Calculated results with some random noise added

approximate HSE06 gives the 1NN complex of a single Li atom replacing Al with a single C atom replacing N in 2H-AlN (remark: C_N–Li_Al can rearrange into a lower defect) a E_B (neutral) of 1.36 eV.
approximate HSE06 gives C on S's site next to Nb on Mo's site in 2H-MoS2 [P63/mmc] a binding energy with the Fermi level at the conduction band's bottom of -0.75 eV.
approximate HSE06 predicts that a vacancy left by a missing Al atom with the V_O defect as its nearest neighbour in θ-Al2O3 (remark: v_Al(-3) may not be converged) has an energy lowering upon pairing, v_Al(-3) + v_O(+1) → v_Al–v_O(-2) of 2.93 eV.
approximate HSE06 predicts that a nearest-neighbor pair of Fe at a Ga site and substitutional B on the Ga sublattice in wurtzite GaN has a binding energy (positive if they attract) (B_Ga(0) + Fe_Ga(-1) → B_Ga–Fe_Ga(-1)) of 0.6 eV.
approximate HSE06 gives a nearest-neighbor pair of Ti replacing a Mg atom and F substituting for O in rock-salt MgO a charge-neutral pair binding energy of 0.56 eV.
approximate HSE06 gives Ga on Zn's site next to Sn on Zn's site in wurtzite ZnO a complex binding energy, Ga_Zn(+1) + Sn_Zn(+2) → Ga_Zn–Sn_Zn(+3) of -0.11 eV.
approximate HSE06 predicts that interstitial O next to interstitial O in bixbyite In2O3 has a binding energy for O_i(+1) + O_i(+1) → O_i–O_i(+2) of 0.13 eV.
approximate HSE06 predicts that a complex of Li on the Zn site and a V_In vacancy in crystalline InGaZnO4, with Ga and Zn ordered in rows (remark: the host may rearrange around Li_Zn–v_In(-1); Li_Zn–v_In can rearrange into a lower defect; the host may rearrange around v_In(0)) has a stabilization energy of the pair in Li_Zn(-1) + v_In(0) → Li_Zn–v_In(-1) of 0.49 eV.
approximate HSE06 gives a complex of bismuth on the silicon site and a carbon atom occupying a silicon site in silicon a binding energy associated with Bi_Si(0) + C_Si(0) → Bi_Si–C_Si(0) of 0.08 eV.
approximate HSE06 predicts that the first-neighbour pair formed by O at a site normally held by N and a single O atom replacing N in sinoite (Si2N2O) (remark: some electrons of O_N(-3) may be the host's own) has a binding energy evaluated at the conduction band's bottom of -1.22 eV.
approximate HSE06 gives nitrogen replacing an oxygen atom paired with silicon at an yttrium site in bixbyite Y2O3 a binding energy (positive if they attract) (N_O(+2) + Si_Y(+1) → N_O–Si_Y(+3)) of 1.28 eV.
approximate HSE06 predicts that Ga in place of one Si atom paired with a Cu atom at an interstitial site in quartz (SiO2) [P3221] (remark: the host may rearrange around Ga_Si–Cu_i(-2); the host may rearrange around Cu_i(-1)) has an energy lowering upon pairing, Ga_Si(-1) + Cu_i(-1) → Ga_Si–Cu_i(-2) of -0.05 eV.
approximate HSE06 predicts that Si at a La site beside substitutional N on the O sublattice in hexagonal La2O3 [P-3m1] has a complex binding energy for total charge 0 of 0.68 eV.
approximate HSE06 gives a nearest-neighbor pair of an O_i interstitial and a P_Ge substitution in zinc-blende SiGe [F-43m] (an ordered alloy) a neutral complex dissociation energy of 0.02 eV.
approximate HSE06 gives an O atom at an interstitial site beside Zr substituting for Hf in ferroelectric orthorhombic HfO2 a binding energy of the pair in charge state -2 of 0.08 eV.
approximate HSE06 predicts that Ti on the Si site beside Ge replacing a Si atom in 4H-SiC has a pair binding energy for a Fermi level at the valence band's top of -0.15 eV.
approximate HSE06 predicts that the F_O-Y_Hf complex in HfZrO4 [Pc] (an ordered alloy) (remark: the host may rearrange around Y_Hf(+1)) has a binding energy (positive if they attract) (Fermi level at the host's own trapped hole's level) of 0.24 eV.
approximate HSE06 predicts that N substituting for O next to one N atom in place of a host O atom in cubic Sc2O3 has a neutral complex dissociation energy of 1.43 eV.
approximate HSE06 gives a complex of N replacing a C atom and a C atom at an interstitial site in cubic diamond (C) a binding energy at E_F = mid-gap of 4.52 eV.
approximate HSE06 gives the 1NN complex of a vacant Ga site with Zn on the Ga sublattice in CuAu-type InGaAs2 (an ordered alloy) (remark: Zn_Ga–v_Ga(-2) is lower with its parts further apart; the host may rearrange around Zn_Ga–v_Ga(-2); Zn_Ga–v_Ga can rearrange into a lower defect; v_Ga can rearrange into a lower defect) a fixed-charge binding energy (q = -2) of 0.14 eV.
approximate HSE06 gives As on Ga's site next to interstitial H in zinc-blende GaAs [F-43m] a binding energy of the -1 complex of 0.96 eV.
approximate HSE06 predicts that the N_P-P_In pair in zinc-blende InP [F-43m] has a neutral binding energy of 0.91 eV.
approximate HSE06 predicts that Ca on Ga's site next to Mg on Ga's site in beta-Ga2O3 [C2/m] has a pair binding energy for a Fermi level at mid-gap of -0.61 eV.
approximate HSE06 gives a complex of C at a Ge site and a Li atom at an interstitial site in diamond-cubic Ge [Fd-3m] a binding energy (positive if they attract) (C_Ge(0) + Li_i(+1) → C_Ge–Li_i(+1)) of -0.42 eV.
approximate HSE06 predicts that the V_O defect immediately neighbouring the V_O defect in tetragonal SrTiO3 [I4/mcm] (remark: sensitive to the host's soft mode; the perfect host can distort, which the reference lacks; v_O–v_O(+4) may not be converged) has a binding energy, neutral complex from neutral partners of -0.42 eV.
approximate HSE06 gives substitutional Sb on the Ge site next to As substituting for Ge in rutile GeO2 [P42/mnm] a fixed-charge binding energy for As_Ge(-1) + Sb_Ge(+1) → As_Ge–Sb_Ge(0) of 0 eV.
approximate HSE06 gives a complex of Ga replacing a Zr atom and a F_i interstitial in monoclinic ZrO2 (remark: the host may rearrange around F_i(0); F_i can rearrange into a lower defect) a binding energy (positive if they attract) (Ga_Zr(0) + F_i(0) → Ga_Zr–F_i(0)) of 2.09 eV.
approximate HSE06 gives a nearest-neighbor pair of a vacant sulfur site and aluminum in place of one zinc atom in zinc-blende ZnS an energy released by the reaction Al_Zn(+1) + v_S(0) → Al_Zn–v_S(+1) of -0.21 eV.
approximate HSE06 predicts that a vacant W site beside Ta replacing a W atom in 2H-WSe2 has a complex binding energy, Ta_W(-1) + v_W(0) + h⁺ → Ta_W–v_W(0) of 0.41 eV.
approximate HSE06 gives the N_O-V_Cu complex in Cu2O [Pn-3m] (remark: the host may rearrange around v_Cu(0)) a charge-neutral pair binding energy of -0.04 eV.